Estimates, from a fitted model

Columns: ML-estimated band gap [eV]; ML-estimated Young's modulus [GPa]; ML-estimated highest zone-centre phonon frequency [wavenumbers]
NbOI$_3$ | 1.14, 28, 650
barium strontium zirconium oxide (Ba$_{0.92}$Sr$_{0.08}$ZrO$_3$) | 4.91, 240, 630
Cl$_6$Cs$_2$InK | 4.83, 24, 310
aluminum gallium sulfide (AlGaS$_3$) | 3.40, 63, 500
LiCl$_{0.2}$Br$_{0.8}$ | 7.46, 41, 210
sodium aluminum arsenide (Na$_3$AlAs$_2$) | 1.36, 37, 370
KNiI3 | 1.54, 19, 220
PrCuS3 | 1.39, 80, 380
cobalt chromium vanadium oxide (Co$_2$Cr$_{0.92}$V$_{0.08}$O$_5$) | 1.46, 100, 920
TiNiW$_{0.0277}$Nb$_{0.0003}$O$_3$ | 2.52, 230, 720
strontium copper selenide (SrCu$_2$Se$_2$) | 2.00, 62, 190
iridium fluoride (IrF$_4$) (No. 14) | 1.33, 41, 680
Pr$_2$SeS$_2$ (No. 139) | 2.42, 90, 270
Rb$_2$Ir$_3$Se$_3$O$_{16}$ | 1.70, 59, 930
Tb$_8$SrTi$_4$Se$_8$O$_{13}$ | 1.02, 110, 640
gallium indium silver selenide (Ga$_{0.9}$In$_{0.1}$Ag$_9$Se$_6$) (No. 198) | 0.82, 36, 250
Zn$_3$AgPS$_6$ | 2.86, 66, 550
Hg$_4$ZnGa$_{1.8}$Al$_{0.2}$Te$_8$ | 0.85, 43, 270
barium sodium niobium oxide (Ba$_4$Na$_3$Nb$_7$O$_{23}$) | 3.36, 150, 870
BaIn2SiS6 | 3.10, 51, 540
Ge$_{0.2}$Te$_{0.1}$Pb$_{0.9}$Se$_{0.8}$ | 0.47, 46, 170
potassium bismuth telluride (KBiTe$_2$) | 0.58, 40, 130
holmium chromium sulfide (HoCrS$_3$) | 1.10, 120, 370
Cs$_2$Ba$_3$(As$_2$O$_7$)$_2$ | 4.72, 49, 920